Predictions of a model fitted to DFT for possibly hypothetical materials (not simulated directly)

ML-r2SCAN gives a (11-1)-oriented Ba5SiGeAs surface [C2] a work function φ of 2.13 eV.

ML-r²SCAN+rVV10 gives Rb2IrBr5F [I4mm] a ΔE_f of -1.31 eV per atom.

ML-HSE06 gives a (21-31)-oriented NaCs3BaB6O12 surface [R-3] (from the bulk band edges) a VBM depth below vacuum of 6.02 eV.

ML-r2SCAN predicts that Cs2NaErF6 [Fm-3m] has a static k value of 7.4.

ML-r2SCAN predicts that GdSc7O12 [I212121] (remark: without LO-TO splitting) has a highest phonon wavenumber at q = 0 (without LO–TO splitting) of 664 cm^-1.

ML-HSE06 + spin-orbit coupling predicts that the junction between InAs1−xSbx (x = 0.25) and InxAl1−xAs (x = 0.5) (substrate: GaSb(001)) (remark: this method failed a lab check) has a conduction band offset E_c(In0.5Al0.5As) − E_c(InAs0.75Sb0.25) of 0.55 eV.

ML-r2SCAN gives a-HfAlON (24.9 at.% Hf, 17.3 at.% Al, 22 at.% O and 35.8 at.% N) (remark: a learned potential made the glass) an ε_s of 19.2.

ML-HSE06 predicts that Tl2Cu(CO3)2 (thallium copper carbonate) [P21/c] has a predicted band gap of 3.36 eV.

ML-r²SCAN+rVV10 gives Sr8H8N2O4 [P-1] a predicted band gap of 2.79 eV.

ML-r2SCAN predicts that CsGa12H12 [P31c] has a valence-band hole effective mass of 2.30 mₑ.

ML-DD-RSH-CAM predicts that Cu on Ba's site in BaZnSe2 [Pmc21] (remark: further charges may be stable) has a charge-state transition level (+/0) referenced to the VBM of 0.43 eV.

ML-r2SCAN predicts that CuTcF6 [R-3] has a predicted band gap of 0.40 eV.

ML-r²SCAN+rVV10 with HSE06 band edges gives a Nd-for-Ge substitution in Ge4SeS3 [#2] (in the growth that favours it most) (remark: further charges may be stable) a defect formation enthalpy with the Fermi energy at midgap of 1.16 eV.

ML-r2SCAN predicts that Er3Si5 on an InAlAs2 (110) substrate has an interface energy E_int of 0.01 J/m².

ML-r²SCAN with HSE06 band edges predicts that an O vacancy (V_O) in MnCO3 (manganous carbonate) [R-3c] (Δμ at the growth limit of lowest defect ΔH_f) (remark: further charges may be stable) has a defect formation enthalpy with the Fermi energy at midgap of 2.59 eV.

ML-r2SCAN predicts that the a-SiO2/a-HfO2 interface with Lu–Tl oxide interlayer (cation ratio 75:25) (remark: a learned potential made the glass; this method failed a lab check; the HfO2 is largely crystalline) has a ΔV_th of -0.482 V.

ML-r²SCAN+rVV10 gives RhNb2C3 [P-3m1] a bulk elastic modulus of 305 GPa.

ML-r²SCAN+rVV10 with HSE06 band edges gives a PtGe2 (101)/CrN (100) Schottky contact (remark: this method failed a lab check) an n-type SBH of 0.52 eV.

ML-r²SCAN+rVV10 gives ScZr5ZnSb [Immm] a bulk elastic modulus of 100 GPa.

ML-r²SCAN with HSE06 band edges gives a Nb-for-W substitution (Nb_W) in cubic hafnium tungstate (Δμ at the growth limit of lowest defect ΔH_f) (remark: further charges may be stable) a defect formation enthalpy with the Fermi energy at midgap of 1.21 eV.

ML-r²SCAN+rVV10 predicts that Mg2SI2 [P-3c1] has a bulk elastic modulus of 27.6 GPa.

ML-r2SCAN predicts that V2ZnSi3 [P-1] has a predicted band gap of 0.00 eV.

ML-HSE06 gives S on Br's site in C9H19Br2N3O5Pt [P-1] (remark: further charges may be stable) a charge-state transition level (0/-) referenced to the VBM of 2.38 eV.

ML-r²SCAN+rVV10 with HSE06 band edges predicts that Zn on Sc's site in ScAsS3 [Pnma] (in the growth that favours it most) (remark: further charges may be stable) has a defect formation enthalpy with the Fermi energy at midgap of 0.92 eV.

an ML model of a dielectric-dependent hybrid + spin-orbit coupling gives the junction between β-AlInxGa1−xO3 (x = 0.25) and β-AlGaO3 (substrate: β-Al1.25Ga0.75O3(−201)) (remark: this method failed a lab check) a valence band offset E_v(β-AlIn0.25Ga0.75O3) − E_v(β-AlGaO3) of 0.24 eV.

ML-r2SCAN predicts that amorphous Hf46Ti41Ta13 oxide (remark: a learned potential made the glass) has an ε_s of 22.5.

ML-r2SCAN predicts that V2In7B7O26 [P63] has a CBM effective mass of 13.3 mₑ.

ML-r2SCAN gives a (120)-oriented Mg3Al2Ge3P8 surface [P-4] a surface energy σ of 0.91 J/m².

an ML model of the study of adsorption in HSE06 (starting from r²SCAN's structures) predicts that a (011)-oriented SrCa2GeS4 surface [Pm] has a ΔE_ads(CO) at the HSE06 level of -0.37 eV.

ML-r²SCAN+rVV10 gives a (230)-oriented ordered MgTe0.75S0.25 surface [Pmn21] a surface energy σ of 0.47 J/m².

ML-HSE06 gives Na2CaGeO4 [I-42m] an optical dielectric constant of 2.73.

ML-r2SCAN predicts that Y2ZrS5 [Pnma] (at 300 K) has a monoisotopic lattice thermal conductivity of 3.5 W/m·K.